Surrogate-model predictions

a film of Pm-3m Na₃OCl(100) on Fd-3m Si(100) was studied in ML-estimated r2SCAN+rVV10, where its work of separation (WoS) equals 1.75 J m⁻². Within ML-estimated r2SCAN+rVV10, Pm-3m SrMg(100) on Pnma SrCaSi(001) (remark: this method failed a lab check: work of separation) is found to have a work of separation (WoS) of 1.11 J m⁻². Within ML-estimated r2SCAN+rVV10, a film of I4₁md TaP(103) on P6₃/mmc BN(0001) (remark: this method failed a lab check: work of separation) is found to have a work of separation (WoS) of 0.35 J m⁻². a film of F-43m BP(100) on Pnma MgB₄(101) was studied in ML-estimated r2SCAN+rVV10, where its work of separation (WoS) equals 3.32 J m⁻². Within ML-estimated r2SCAN+rVV10, a film of Fm-3m YH₂(111) on P2₁/m In₆S₇(001) (remark: this method failed a lab check: work of separation) is found to have a work of separation (WoS) of 1.51 J m⁻². Au(001) on CoSi2(110) (fluorite structure) was studied in ML-estimated r2SCAN+rVV10 (remark: this method has passed no lab check, and failed one on pairs that react), where its interfacial cleavage energy equals 2.66 J m⁻². a film of Pnma PdGe(011) on P-42₁c Pd₄Se(110) was studied in ML-estimated r2SCAN+rVV10, where its work of separation (WoS) equals 3.2 J m⁻². Within ML-estimated r2SCAN+rVV10, a film of P6/mmm MgB₂(10-10) on P2₁/m HfS₃(001) (remark: this method failed a lab check: work of separation) is found to have a work of separation (WoS) of 1.44 J m⁻². a film of Cmce Bi₂TeO₆(010) on Pcca BiGaO₃(001) was studied in ML-estimated r2SCAN+rVV10, where its work of separation (WoS) equals 1.7 J m⁻². a film of P-6m2 LiPd(0001) on P4₃2₁2 ZnP₂(001) was studied in ML-estimated r2SCAN+rVV10 (remark: this method failed a lab check: work of separation), where its work of separation (WoS) equals 1.64 J m⁻². Within ML-estimated r2SCAN+rVV10, a film of P4₂/mnm NiF₂(100) on Pnma GeS(100) is found to have a work of separation (WoS) of 0.34 J m⁻². a film of I-42d ZnGeP₂(110) on Fddd Sc₂S₃(001) was studied in ML-estimated r2SCAN+rVV10, where its work of separation (WoS) equals 1.18 J m⁻². C2/m TaSb2(10-1) on Fm-3m Cs2SnCl6(111) was studied in ML-estimated r2SCAN+rVV10 (remark: this method failed a lab check: work of separation), where its work of separation (WoS) equals 0.2 J m⁻². Within ML-estimated r2SCAN+rVV10, a film of Fd-3m C(111) on Fddd Ag₂SO₄(001) is found to have a work of separation (WoS) of 1.54 J m⁻². the interface between Ca(001) and BiOCl(001) was studied in ML-estimated r2SCAN+rVV10 (remark: this method failed a lab check: a work of adhesion's change between two substrates), where its interfacial cleavage energy equals 0.82 J m⁻². Within ML-estimated r2SCAN+rVV10, P4/mmm NbIr(100) on Pm-3m PbTiO3(110) (remark: this method failed a lab check: work of separation) is found to have a work of separation (WoS) of 3.32 J m⁻². Within ML-estimated r2SCAN+rVV10, a film of P6₃/mmc Sr(10-10) on I4/mmm TiAl₃(001) is found to have a work of separation (WoS) of 1.69 J m⁻². Within ML-estimated r2SCAN+rVV10, a film of Fd-3m SrPd₂(111) on Fm-3m Li₂Te(111) (remark: this method failed a lab check: work of separation) is found to have a work of separation (WoS) of 0.96 J m⁻². Within ML-estimated r2SCAN+rVV10, a film of I4/mcm Zr₂Si(101) on I4₁/amd Sn(110) is found to have a work of separation (WoS) of 2.64 J m⁻². Fm-3m Au(111) on Pm-3m PdCu3(111) was studied in ML-estimated r2SCAN+rVV10, where its work of separation (WoS) equals 2.93 J m⁻². Within ML-estimated r2SCAN+rVV10, a film of Pm-3m ScAl₃(110) on P6₃/mmc K₃As(0001) (remark: this method failed a lab check: work of separation) is found to have a work of separation (WoS) of 0.68 J m⁻². Within ML-estimated r2SCAN+rVV10, Au(001) on Si3N4(0001) (α-silicon nitride structure) (remark: this method failed its lab check) is found to have an interfacial cleavage energy of 1.03 J m⁻². a film of P6₄22 TaSi₂(10-10) on Immm Na₂PtO₂(001) was studied in ML-estimated r2SCAN+rVV10 (remark: this method failed a lab check: work of separation), where its work of separation (WoS) equals 1.73 J m⁻². Within ML-estimated r2SCAN+rVV10, P63/mmc Mg(0001) on P4/nmm SrHBr(001) (remark: this method failed a lab check: work of separation) is found to have a work of separation (WoS) of 0.18 J m⁻².